Na₄SiO₄ [Cmcm] by ML-r²SCAN -> hole effective mass 8.5 m₀
CrSbTe [P2₁/c] by ML-r²SCAN -> hole effective mass 0.41 m₀
FrLi₂I₃ [P1̄] by ML-r²SCAN+rVV10 -> hole effective mass 2.09 m₀
BaCa5S6 [C2/m] by ML-r²SCAN -> hole effective mass 0.90 m₀
Sr2MgSbAs [P42/mbc] by ML-r²SCAN+rVV10 -> hole effective mass 0.54 m₀
Ca₂HgO₂Br₂ [C2/m] by ML-r²SCAN -> hole effective mass 2.17 m₀
MgGe3Br8 [R-3m] by ML-r²SCAN+rVV10 -> hole effective mass 1.82 m₀
La(HF)(AlF₄)₂F [P2₁/m] by ML-r²SCAN -> hole effective mass 8.5 m₀
CsCr(FSO₄)(SO₄)·2H₂O [P1] by ML-r²SCAN+U -> hole effective mass 19.4 m₀
Ca2MgBi2 [P21/c] by ML-r²SCAN+rVV10 -> hole effective mass 0.37 m₀
Nd₃NbO₇ [C222₁] by ML-r²SCAN -> hole effective mass 2.15 m₀
Y₇In₁₁P₃N₁₅ [P2/c] by ML-r²SCAN+rVV10 -> hole effective mass 0.94 m₀